Properties predicted by machine learning

## NbWSe4 in Pm, no. 6
ML-r²SCAN+rVV10 results
ε2^inter(3 eV): 10.6

## Sc4V4P8Pt3Au in Pmmn
ML-r2SCAN results
ε2^inter(3 eV): 14.8